crystal	symmetry	system	functional	remark	result
monolayer ZrS2 in contact with VTe2	-	-	ML-r²SCAN+rVV10	-	ideal work of separation (unrelaxed) 0.28 J/m²
Rb2U2PuS6	C2/m	-	ML-r²SCAN+rVV10	-	Drude plasma energy ħΩ_p 0.42 eV
LuTi3Ta4	Pmm2	(100)-oriented surface	ML-r2SCAN	-	γ_surf 1.94 J/m²
amorphous Ta-Al-Nb-Ti-O (cation ratio Ta:Al:Nb:Ti = 65:14:13:8)	-	-	ML-r²SCAN with HSE06's shift	a learned potential made the glass; this method failed a lab check	estimated Tauc gap 4.46 eV
In0.5Ga0.5P/AlAs on GaAs(110)	-	-	ML-HSE06 + spin-orbit coupling	this method failed a lab check	valence band offset of In0.5Ga0.5P with respect to AlAs 0.09 eV
C3H6CdO6	C2/c	O migration by the vacancy mechanism, charge: -2, path: the easiest	ML-r²SCAN on a learned potential's paths	-	migration energy ΔEm 0.74 eV
Ba4Yb3Al2Cu11	P3m1	(0001) surface	ML-r2SCAN	-	γ_surf 0.38 J/m²
RbLuSe2(11-20)/Nb2O5(111) heterointerface	-	-	ML-r²SCAN+rVV10 with HSE06 band edges	-	valence band offset of RbLuSe2 with respect to Nb2O5 3.08 eV
interface of In0.3125Ga0.6875As0.375Sb0.625 with In0.1875Al0.0625Ga0.75Sb grown on InAs(001)	-	-	ML-HSE06 + spin-orbit coupling	this method failed a lab check	valence band offset of In0.3125Ga0.6875As0.375Sb0.625 with respect to In0.1875Al0.0625Ga0.75Sb -0.20 eV
monolayer MoSi2N4 in contact with RuO2(110)	-	-	ML-r²SCAN+rVV10	-	ideal work of separation (unrelaxed) 0.39 J/m²
LuSiO2(BO3)	P2_1/c	-	ML-r²SCAN and HSE06	-	static dielectric constant 8.0
interface of Zn0.5Mg0.5S with In0.4375Ga0.5625As0.6875P0.3125 grown on GaAs(001)	-	-	ML-HSE06 + spin-orbit coupling	this method failed a lab check	conduction band offset of In0.4375Ga0.5625As0.6875P0.3125 with respect to Zn0.5Mg0.5S -0.57 eV